Learned estimates of DFT results for possibly hypothetical materials (not calculations):

With ML-r2SCAN+rVV10 with HSE06 band edges, we obtain for orthorhombic CaSnO₃(010) contacted by tetragonal IrO₂(110) (remark: this method failed a lab check) an electron barrier height of 1.8 eV.